Values estimated by a neural network for known or invented materials (not simulated directly).

ML-DFT-r2SCAN run on amorphous SiO2/HfO2 stack with an oxide layer whose cations are 50% niobium and 50% tantalum (remark: a learned potential made the glass; this method failed a lab check; the HfO2 is largely crystalline) finished: threshold shift = -0.224 V
ML-DFT-r2SCAN run on amorphous SiO2/HfO2 stack with an oxide layer whose cations are 75% indium and 25% gallium (remark: a learned potential made the glass; this method failed a lab check; the HfO2 is largely crystalline) finished: threshold shift = -0.109 V
ML-DFT-r2SCAN run on amorphous SiO2/HfO2 with an oxide layer of 50% Ag and 50% Y (remark: a learned potential made the glass; this method failed a lab check; the HfO2 is largely crystalline) finished: threshold shift = -0.855 V
ML-DFT-r2SCAN run on amorphous SiO2/HfO2 stack with an oxide layer whose cations are 50% aluminum and 50% neodymium (remark: a learned potential made the glass; this method failed a lab check; the HfO2 is largely crystalline) finished: threshold shift = -0.307 V
ML-DFT-r2SCAN run on amorphous SiO2/HfO2 with an oxide layer of In (remark: a learned potential made the glass; this method failed a lab check; the HfO2 is largely crystalline) finished: threshold shift = -0.168 V
ML-DFT-r2SCAN run on amorphous SiO2/HfO2 stack with an oxide layer whose cations are 50% cerium and 50% thallium (remark: a learned potential made the glass; this method failed a lab check; the HfO2 is largely crystalline) finished: threshold shift = -0.683 V
ML-DFT-r2SCAN run on amorphous SiO2/HfO2 stack with an oxide layer whose cations are 75% titanium and 25% lead (remark: a learned potential made the glass; this method failed a lab check; the HfO2 is largely crystalline) finished: threshold shift = -0.296 V
ML-DFT-r2SCAN run on amorphous SiO2/HfO2 with an oxide layer of 50% Sm and 50% Y (remark: a learned potential made the glass; this method failed a lab check; the HfO2 is largely crystalline) finished: threshold shift = -0.453 V
ML-DFT-r2SCAN run on amorphous SiO2/HfO2 stack with an oxide layer whose cations are 75% tellurium and 25% radium (remark: a learned potential made the glass; this method failed a lab check; the HfO2 is largely crystalline) finished: threshold shift = -1.044 V
ML-DFT-r2SCAN run on amorphous SiO2/HfO2 stack with an oxide layer whose cations are 75% europium and 25% barium (remark: a learned potential made the glass; this method failed a lab check; the HfO2 is largely crystalline) finished: threshold shift = -0.707 V
ML-DFT-r2SCAN run on amorphous SiO2/HfO2 stack with an oxide layer whose cations are 75% zirconium and 25% neodymium (remark: a learned potential made the glass; this method failed a lab check; the HfO2 is largely crystalline) finished: threshold shift = -0.225 V
ML-DFT-r2SCAN run on amorphous SiO2/HfO2 stack with an oxide layer whose cations are 75% phosphorus and 25% technetium (remark: a learned potential made the glass; this method failed a lab check; the HfO2 is largely crystalline) finished: threshold shift = -0.459 V